Throughout this document, values are a machine-learned model's estimates of what the named functional would produce, not calculations or measurements. Some random noise has been added.

Q: What is the ML-predicted r2SCAN interface segregation energy for an interstitial Ru atom located at the Si(001)/Ga boundary (remark: an idealized interface)? A: about -1.6 eV.
The ML-predicted r2SCAN relaxed separation work (lower of the values for leaving the impurity on the film or on the substrate) for the Al3Sc(111)/B-ended HfB2(0001) (aluminium diboride structure) junction incorporating Cl at an areal density of 11.8 nm^-2 (remark: not checked against measurements) is 0.3 J/m².
If you need the relaxed work of separation (cost per unit area of detaching the film, with the impurity on the more favourable face) for RuSi(110) (caesium chloride structure) covered first with 13.9 Cr atoms per square nanometre and then with In(101) (remark: not checked against measurements), ML-predicted r2SCAN gives 3.1 J/m2.
We consider interstitial Zr located at the Si(001)/amorphous Sn0.6Zn0.4O1.6 boundary (remark: an idealized interface; a learned potential made the glass), for which the ML-predicted r2SCAN best-site segregation energy is -3.5 eV.
Note that the ML-predicted HSE06 defect binding energy (pair and separate parts all uncharged, positive means bound) for bixbyite Y2O3 containing a single Y vacancy and Co at an interstitial site as nearest neighbours is 8.49 eV.
We report the ML-predicted r2SCAN interface segregation energy for Nb (bcc) on SiGe(110) with N on the Si sublattice at the interface (remark: an idealized interface) as -2.8 eV.
This section concerns V(110)/orthorhombic perovskite-type LaInO3(100) with 4.3e14 H atoms per square centimetre between film and substrate (remark: this method failed a lab check: a work of adhesion's change between two substrates), whose relaxed work of separation (cost per unit area of detaching the film, with the impurity on the more favourable face) in ML-predicted r2SCAN+rVV10 is about 3.2 J/m2.
With the ML-predicted r2SCAN functional, the bulk-to-interface segregation energy for Ru at an interstitial site at the boundary between Si(001) and a film of amorphous Nb2O5 (remark: an idealized interface; a learned potential made the glass) works out to -0.5 eV.
Within the ML-predicted HSE06 approximation, the binding energy (drop in energy from two distant neutral defects to one neutral pair) for the As-on-W substitution next to an interstitial Fe atom in bulk 2H-WS2 takes the value about 2.12 eV.
Here the work of adhesion (energy per area to part the interface into relaxed surfaces, leaving the impurity where the energy is lower) for In(101) in contact with β-YF3-type YF3(111) across an interface containing 5.9e14 atoms/cm² of Zr (remark: this method failed a lab check: a work of adhesion's change between two substrates) is given by ML-predicted r2SCAN+rVV10 as 0.3 J/m².
For reference, the ML-predicted r2SCAN work of separation for Mn5Si3-type Ti5Si3(10-10) covered first with a sheet density of 1.1e15 Si atoms per cm² and then with V(110) (remark: not checked against measurements) is 2.7 J/m2.
In the case of interstitial Au at the boundary between Si(110) and a film of LaGa2 (remark: an idealized interface), the dopant segregation energy from ML-predicted r2SCAN is -2.52 eV.
We report the ML-predicted HSE06 attachment energy (one extra neutral interstitial joining a neutral cluster, positive if bound) for an extra Na atom between lattice sites held at a dopant-vacancy complex of composition BiV in Si (Fd-3m) as 1.9 eV.
